# Output of a DFT surrogate for materials that may not exist

compound, symmetry, functional, E_ZPE [meV/atom]
TlNbO₂F₂, No. 164, ML-r²SCAN+rVV10, 52.4
Y₄Si₂PO₈Cl, No. 11, ML-r2SCAN, 71.2
MgZnSi₂SbP₃, No. 5, ML-r2SCAN, 47.8
Bi₆TeO₁₂, No. 148, ML-r2SCAN, 52.1
thallium gadolinium tungsten oxide TlGdW₂O₈, No. 82, ML-r2SCAN, 64.0
pyroxene SrMnGe₂O₆, -, ML-r²SCAN+U, 67.2
bismuth copper yttrium oxide Bi₂CuYO₈, No. 65, ML-r2SCAN, 59.3
CsCu₂ICl₂, No. 11, ML-r²SCAN+rVV10, 20.4
Cu₁₄Te₄P₂S₁₉, No. 12, ML-r2SCAN, 36.7
HfGaGe, P4/nmm, ML-r2SCAN, 26.9
PtHf₃O₂H₆S, No. 2, ML-r²SCAN+rVV10, 130
CuAuGeSe₃, No. 2, ML-r²SCAN+rVV10, 25.4
O₉Co₇In₁₄, No. 191, ML-r2SCAN, 38.1
lanthanum silicide LaSi₂, No. 62, ML-r2SCAN, 38.2
copper carbide CuC₂, No. 14, ML-r2SCAN, 107
Ag2MgSnSe3S, Cm, ML-r2SCAN, 27.1
BaB₂Se₆, No. 64, ML-r2SCAN, 42.4
HgC₄N₃H₅Br₂, No. 11, ML-r²SCAN+rVV10, 176
BaCa4S5, Immm, ML-r²SCAN+rVV10, 34.0
orthorhombic SrCuO₂, -, ML-r2SCAN, 52.1
RaSnSi2O6, Cmcm, ML-r2SCAN, 79
barium bismuth magnesium fluoride BaBiMgF₇, No. 14, ML-r2SCAN, 43.2
NO₂F, No. 63, ML-r²SCAN+rVV10, 106
Ca3Se2S, Cc, ML-r²SCAN+rVV10, 31.1